# Values estimated by a neural network for materials that may not exist (not first-principles results)

Q: What does ML-HSE06 + SOC give for In0.125Ga0.875Sb/Al0.6875Ga0.3125As0.4375Sb0.5625 on GaSb(001) (remark: this method failed a lab check)?
A: The Ec(Al₀.₆₈₇₅Ga₀.₃₁₂₅As₀.₄₃₇₅Sb₀.₅₆₂₅) - Ec(In₀.₁₂₅Ga₀.₈₇₅Sb) is 0.30 eV.

Task: estimate the ML-HSE06 + SOC result for the interface of InₓGa₁₋ₓAs (x = 0.6875) with aluminum antimonide, pseudomorphic on Al₀.₁₂₅Ga₀.₈₇₅Sb(001) (remark: this method failed a lab check).
Answer: Ec(AlSb) - Ec(In₀.₆₈₇₅Ga₀.₃₁₂₅As) 1.40 eV

Task: estimate the ML-HSE06 + SOC result for the interface of MgS₁₋ₓSeₓ (x = 0.4375) with InₓGa₁₋ₓP (x = 0.125), pseudomorphic on InP(001) (remark: this method failed a lab check).
Answer: Ec(In₀.₁₂₅Ga₀.₈₇₅P) - Ec(MgS₀.₅₆₂₅Se₀.₄₃₇₅) -0.68 eV

Q: What does ML-HSE06 + SOC give for the interface of AlAs₁₋ₓPₓ (x = 0.875) with In₀.₇₅Al₀.₂₅As₀.₁₂₅P₀.₈₇₅, pseudomorphic on InP(001) (remark: this method failed a lab check)?
A: The Ec(In₀.₇₅Al₀.₂₅As₀.₁₂₅P₀.₈₇₅) - Ec(AlAs₀.₁₂₅P₀.₈₇₅) is 0.28 eV.

Task: estimate the ML-HSE06 + SOC result for InAs/Al0.3125Ga0.6875As0.625Sb0.375 on InAs(001) (remark: this method failed a lab check).
Answer: Ec(Al₀.₃₁₂₅Ga₀.₆₈₇₅As₀.₆₂₅Sb₀.₃₇₅) - Ec(InAs) 0.67 eV

Task: estimate the ML-HSE06 + SOC result for the interface of zinc telluride with In₀.₁₂₅Ga₀.₈₇₅As₀.₆₂₅Sb₀.₃₇₅, pseudomorphic on InP(001) (remark: this method failed a lab check).
Answer: Ec(In₀.₁₂₅Ga₀.₈₇₅As₀.₆₂₅Sb₀.₃₇₅) - Ec(ZnTe) -1.07 eV

Task: estimate the ML-HSE06 + SOC result for In0.1875Ga0.8125As/Al0.5Ga0.5As on InP(001) (remark: this method failed a lab check).
Answer: Ec(Al₀.₅Ga₀.₅As) - Ec(In₀.₁₈₇₅Ga₀.₈₁₂₅As) 0.62 eV

Task: estimate the ML-HSE06 + SOC result for the interface of Hg₀.₂₅Cd₀.₅₆₂₅Mg₀.₁₈₇₅S with In₀.₁₂₅Ga₀.₈₇₅As₀.₃₁₂₅Sb₀.₆₈₇₅, pseudomorphic on Ge(110) (remark: this method failed a lab check).
Answer: Ec(In₀.₁₂₅Ga₀.₈₇₅As₀.₃₁₂₅Sb₀.₆₈₇₅) - Ec(Hg₀.₂₅Cd₀.₅₆₂₅Mg₀.₁₈₇₅S) 0.47 eV

Task: estimate the ML-HSE06 + SOC result for the interface of InAs₁₋ₓSbₓ (x = 0.125) with In₀.₄₃₇₅Al₀.₅Ga₀.₀₆₂₅As₀.₂₅Sb₀.₇₅, pseudomorphic on InAs(001) (remark: this method failed a lab check).
Answer: Ec(In₀.₄₃₇₅Al₀.₅Ga₀.₀₆₂₅As₀.₂₅Sb₀.₇₅) - Ec(InAs₀.₈₇₅Sb₀.₁₂₅) 1.06 eV

Q: What does ML-HSE06 + SOC give for the interface of InₓGa₁₋ₓAs (x = 0.6875) with GaAs₁₋ₓPₓ (x = 0.75), pseudomorphic on InP(110) (remark: this method failed a lab check)?
A: The Ec(GaAs₀.₂₅P₀.₇₅) - Ec(In₀.₆₈₇₅Ga₀.₃₁₂₅As) is 0.31 eV.

Task: estimate the ML-HSE06 + SOC result for In0.5625Al0.4375P/AlAs on AlAs0.875Sb0.125(001) (remark: this method failed a lab check).
Answer: Ec(AlAs) - Ec(In₀.₅₆₂₅Al₀.₄₃₇₅P) -0.07 eV

Q: What does ML-HSE06 + SOC give for the interface of In₀.₂₅Al₀.₇₅As₀.₁₂₅Sb₀.₈₇₅ with InₓAl₁₋ₓAs (x = 0.5625), pseudomorphic on InP(001) (remark: this method failed a lab check)?
A: The Ec(In₀.₅₆₂₅Al₀.₄₃₇₅As) - Ec(In₀.₂₅Al₀.₇₅As₀.₁₂₅Sb₀.₈₇₅) is -0.48 eV.

Task: estimate the ML-HSE06 + SOC result for the interface of InₓGa₁₋ₓAs (x = 0.375) with AlAs₁₋ₓPₓ (x = 0.125), pseudomorphic on AlAs(001) (remark: this method failed a lab check).
Answer: Ec(AlAs₀.₈₇₅P₀.₁₂₅) - Ec(In₀.₃₇₅Ga₀.₆₂₅As) 0.40 eV

Q: What does ML-HSE06 + SOC give for the interface of gallium phosphide with AlₓGa₁₋ₓAs (x = 0.9375), pseudomorphic on In₀.₁₈₇₅Al₀.₈₁₂₅P(001) (remark: this method failed a lab check)?
A: The Ec(Al₀.₉₃₇₅Ga₀.₀₆₂₅As) - Ec(GaP) is -0.17 eV.

Task: estimate the ML-HSE06 + SOC result for Si0.5Ge0.5/GaAs0.5625Sb0.4375 on AlAs(110) (remark: this method failed a lab check).
Answer: Ec(GaAs₀.₅₆₂₅Sb₀.₄₃₇₅) - Ec(Si₀.₅Ge₀.₅) 0.18 eV

Q: What does ML-HSE06 + SOC give for the interface of InₓAl₁₋ₓP (x = 0.5625) with In₀.₂₅Ga₀.₇₅As₀.₉₃₇₅Sb₀.₀₆₂₅, pseudomorphic on GaAs(110) (remark: this method failed a lab check)?
A: The Ec(In₀.₂₅Ga₀.₇₅As₀.₉₃₇₅Sb₀.₀₆₂₅) - Ec(In₀.₅₆₂₅Al₀.₄₃₇₅P) is -0.35 eV.

Q: What does ML-HSE06 + SOC give for the interface of In₀.₅Al₀.₅As₀.₈₁₂₅P₀.₁₈₇₅ with In₀.₇₅Al₀.₂₅As₀.₆₂₅P₀.₃₇₅, pseudomorphic on GaAs(001) (remark: this method failed a lab check)?
A: The Ec(In₀.₇₅Al₀.₂₅As₀.₆₂₅P₀.₃₇₅) - Ec(In₀.₅Al₀.₅As₀.₈₁₂₅P₀.₁₈₇₅) is -0.27 eV.

Task: estimate the ML-HSE06 + SOC result for the interface of indium arsenide with ZnₓMg₁₋ₓSe (x = 0.3125), pseudomorphic on InP(001) (remark: this method failed a lab check).
Answer: Ec(Zn₀.₃₁₂₅Mg₀.₆₈₇₅Se) - Ec(InAs) 1.07 eV

Task: estimate the ML-HSE06 + SOC result for the interface of gallium arsenide with In₀.₄₃₇₅Al₀.₁₂₅Ga₀.₄₃₇₅As₀.₉₃₇₅P₀.₀₆₂₅, pseudomorphic on InP(001) (remark: this method failed a lab check).
Answer: Ec(In₀.₄₃₇₅Al₀.₁₂₅Ga₀.₄₃₇₅As₀.₉₃₇₅P₀.₀₆₂₅) - Ec(GaAs) -0.04 eV

Q: What does ML-HSE06 + SOC give for GaAs0.625Sb0.375/In0.1875Al0.8125As on GaAs(110) (remark: this method failed a lab check)?
A: The Ec(In₀.₁₈₇₅Al₀.₈₁₂₅As) - Ec(GaAs₀.₆₂₅Sb₀.₃₇₅) is -0.02 eV.

Q: What does ML-HSE06 + SOC give for the interface of InₓGa₁₋ₓAs (x = 0.9375) with In₀.₁₈₇₅Al₀.₆₂₅Ga₀.₁₈₇₅As₀.₂₅Sb₀.₇₅, pseudomorphic on InP(001) (remark: this method failed a lab check)?
A: The Ec(In₀.₁₈₇₅Al₀.₆₂₅Ga₀.₁₈₇₅As₀.₂₅Sb₀.₇₅) - Ec(In₀.₉₃₇₅Ga₀.₀₆₂₅As) is 1.15 eV.

Task: estimate the ML-HSE06 + SOC result for the interface of aluminum arsenide with AlP₁₋ₓSbₓ (x = 0.625), pseudomorphic on GaAs(001) (remark: this method failed a lab check).
Answer: Ec(AlP₀.₃₇₅Sb₀.₆₂₅) - Ec(AlAs) -0.12 eV

Q: What does ML-HSE06 + SOC give for the interface of gallium arsenide with Al₀.₃₇₅Ga₀.₆₂₅As₀.₈₇₅Sb₀.₁₂₅, pseudomorphic on InAs(001) (remark: this method failed a lab check)?
A: The Ec(Al₀.₃₇₅Ga₀.₆₂₅As₀.₈₇₅Sb₀.₁₂₅) - Ec(GaAs) is 0.39 eV.

Q: What does ML-HSE06 + SOC give for the interface of silicon with GaAs₁₋ₓPₓ (x = 0.0625), pseudomorphic on InP(001) (remark: this method failed a lab check)?
A: The Ec(GaAs₀.₉₃₇₅P₀.₀₆₂₅) - Ec(Si) is 0.44 eV.